These calculated values have been blurred a little, so none is exact.

In the case of Mg on Al's site next to a vacancy of N in wurtzite AlN (P63mc), the (1−/2−) thermodynamic transition level below the conduction band edge from approximate HSE06 is about 0.2 eV.
The predicted rigid work of separation for the crystalline NbWC2–a-ZrO2 interface, with 2 interfacial O atoms per nm² (remark: a learned potential made the glass), using approximate r²SCAN, is 2.92 J/m².
With approximate r2SCAN+rVV10 with HSE06 band edges, the valence band offset of the bottom layer with respect to the top layer for a vertical WSe2/TiNBr heterostructure of monolayers (remark: unreliable, as it has next to no gap; this method failed a lab check: barrier for holes) is about -2.1 eV.
Within the approximate HSE06 approximation, the (1+/0) thermodynamic transition level below the conduction band edge for the P_Si-O_i complex in β-Si3N4 takes the value about 4.61 eV.
According to approximate r2SCAN (Ansatz, on a learned potential's structure, coarse mesh), the segregation energy per point defect for the W Σ17(530) grain boundary (structure II) co-doped with interstitial B (site 1) and interstitial C (site 2) equals about -3.70 eV.
Result for Si in place of Al or Ga at the interface of Al0.5Ga0.5As on GaAs(001) (1.56×10¹⁴ per cm²), approximate HSE06 level, site-energy difference ΔE (Al0.5Ga0.5As interior − GaAs interior): about -0.10 eV.
In the case of a vertical MoSSe/antimonene heterostructure of monolayers (remark: this method failed a lab check: barrier for holes), the valence band offset of the bottom layer with respect to the top layer from approximate r2SCAN+rVV10 with HSE06 band edges is 0.50 eV.
[approximate PBE0] The (1−/3−) thermodynamic transition level above the valence band edge for the Al_Mg-B_Mg complex in MgO (remark: Al_Mg–B_Mg(-1) has rearranged away from the named sites; Al_Mg–B_Mg(-3) can rearrange into a lower defect; Al_Mg–B_Mg(-3) has rearranged away from the named sites; the host may rearrange around Al_Mg–B_Mg(-3); some electrons of Al_Mg–B_Mg(-3) may be the host's own; Al_Mg–B_Mg can rearrange into a lower defect) is 6.33 eV.
We report the approximate HSE06 migration energy for two-dimensional diffusion in the (0 0 1) plane for O migration by the vacancy mechanism in BN (P63/mmc, hexagonal, on N's site, paired with a vacancy of N, charge +2) (remark: The guest and the vacancy have formal charges of one sign, so they may repel, and be kept together only by the definition; At the highest saddle the closed shell isn't the lowest electronic state) as 6.26 eV.
The approximate r²SCAN value of the E(solute at interface) − E(solute in bulk GaAs) for scandium substituted for gallium or indium at the interface between In0.5Ga0.5P and the GaAs(001) substrate (0.78×10¹⁴ per cm²) is -0.25 eV.
With approximate HSE06, the segregation energy from bulk Si for In substituting for Si at the interface between GaP and the Si(001) substrate (1.69×10¹⁴ per cm²) is -0.85 eV.
The approximate r²SCAN functional places the grain boundary segregation free energy for mercury in copper at 650 K at about -0.5 eV.
When Ga migration by the vacancy mechanism in Au (Fm-3m, fcc, on Au's site, paired with a vacancy of Au) is treated with approximate r²SCAN, the 3D migration barrier is about 0.15 eV.
